Estimates, from a fitted model

The ML-estimated Debye temperature θ_D of ErMgP is 353 K.
YbRu2As2 / ML-estimated Debye temperature / 291 kelvin